Estimates, from a fitted model

For each compound: ML-estimated band gap [eV]; ML-estimated volume per atom [Å³]; ML-estimated Debye temperature [K]; ML-estimated high-frequency dielectric constant; ML-estimated total thermal conductivity [W/(m K)]
RbTb₂AuSe₄ is 1.59 27.2 190 6.5 1.0
CuHgOBr is 2.09 20.6 140 4.91 1.1
monoclinic selenium(IV) fluoride (#15) is 5.89 15.58 180 2.44 1.3
LiInB₁₄ is 1.69 8.18 1000 8.2 18
BaBe₁.₅Zn₀.₅P₂ is 1.19 19.10 390 9.0 2.7
ZrGaAgO4 is 3.34 12.92 370 4.10 2.2
Gd₃O₃S₃Sc is 2.98 17.72 340 5.6 2.3
Rb₂Zr₂O₅ is 4.85 17.08 370 3.42 2.4
Rb₂GeCu₂S₄ is 2.59 23.5 240 4.78 1.0
In₁.₃₆Cu₀.₆₄Se₂.₁ is 1.15 26.1 210 7.6 2.9
Al₂Cs₂S₆Si is 4.14 28.1 200 3.70 0.9
Na₄Te₂Pb₂AuI₁₉ is 1.52 40.0 100 5.6 0.37
Sr2CaHo2WO9 is 3.64 13.76 410 4.03 1.7
BaGeTe₂ is 0.92 34.6 170 10.2 0.79
Sr0.56Ba0.44Au2S2 is 2.33 24.6 150 6.2 0.71
Pr2N0.95Cl3O0.05 (Ibam) is 3.83 23.7 250 4.07 1.3
La₆In₂Au₂O₁₅ is 2.67 14.96 350 4.61 2.1
Ca₀.₉₆Sr₀.₀₄AgP is 0.86 20.2 320 12.8 1.9
Y0.03Gd0.97MnO3 is 1.23 11.73 440 5.7 2.6
Cs1.96Rb0.04PdBr4 is 1.93 41.6 110 2.78 0.75
Ba₄Sc₂Al₄Te₃S₁₀ is 2.47 26.8 250 5.3 0.77
EuS₀.₉₂Se₀.₀₈ is 1.74 26.8 270 5.8 2.7
Ge₀.₈₁Sn₀.₁₉O₂ is 4.29 10.00 660 3.85 23
EuCd₂Sb₁.₆P₀.₄ is 0.56 28.2 190 15.9 1.8